Estimated by a model fitted to DFT

According to ML-DFT-HSE06, a pair made of a Cu interstitial and In at the Ga position in beta-Ga2O3 has an association energy for In_{Ga}^{0} + Cu_{i}^{+1} → (In_{Ga}–Cu_{i})^{+1} (> 0 is attractive) of 0.04 eV.

According to ML-predicted DFT-HSE06, S on O's site next to a vacancy of Sn in alpha-SnO (P4/nmm) has an association energy for E_F at the VBM (> 0 is attractive) of 1.48 eV.

At the ML-predicted DFT-HSE06 level, a pair made of Ti at the Ga position and Si at the As position in ZB AsGa shows an association energy for Si_{As}^{-1} + Ti_{Ga}^{0} → (Si_{As}–Ti_{Ga})^{-1} (> 0 is attractive) of 0.02 eV.

At the surrogate DFT-HSE06 level, a pair made of a H interstitial and Fe at the Si position in alpha-quartz O2Si shows an association energy for neutral defects (> 0 is attractive) of 5.09 eV.

At the surrogate DFT-HSE06 level, a pair made of Se at the O position and Lu at the Hf position in HfO2 (Pca21) shows an association energy for neutral defects (> 0 is attractive) of 1.34 eV.

According to surrogate DFT-HSE06, a pair made of Cd at the Zr position and C at the O position in monoclinic O2Zr (P21/c) has an association energy for neutral defects (> 0 is attractive) of 5.49 eV.

According to ML-predicted DFT-HSE06, a pair made of Li at the Ti position and Cl at the O position in anatase O2Ti (I41/amd) has an association energy for Cl_{O}^{+1} + Li_{Ti}^{-1} → (Cl_{O}–Li_{Ti})^{0} (> 0 is attractive) of 1.43 eV.

At the ML-predicted DFT-HSE06 level, a pair made of Zr at the B position and C at the N position in hexagonal BN shows an association energy for neutral defects (> 0 is attractive) of 3.15 eV.

According to ML-DFT-HSE06, a pair made of Hf at the Mo position and B at the Mo position in 2H-MoS2 has an association energy for B_{Mo}^{-1} + Hf_{Mo}^{-1} → (B_{Mo}–Hf_{Mo})^{-2} (> 0 is attractive) of 0.36 eV.

At the ML-predicted DFT-HSE06 level, a pair made of a F interstitial and P at the O position in bixbyite In2O3 (Ia-3) shows an association energy for P_{O}^{+3} + F_{i}^{-1} → (P_{O}–F_{i})^{+2} (> 0 is attractive) of 1.39 eV.

According to ML-predicted DFT-HSE06, a pair made of Sc at the Al position and Be at the Al position in wurtzite AlN has an association energy for Be_{Al}^{-1} + Sc_{Al}^{0} → (Be_{Al}–Sc_{Al})^{-1} (> 0 is attractive) of 0.1 eV.

According to ML-estimated DFT-HSE06, a pair made of a substitutional Se impurity and a substitutional B impurity in C (Fd-3m) has an association energy for B_{C}^{-1} + Se_{C}^{0} → (B_{C}–Se_{C})^{-1} (> 0 is attractive) of 0.47 eV.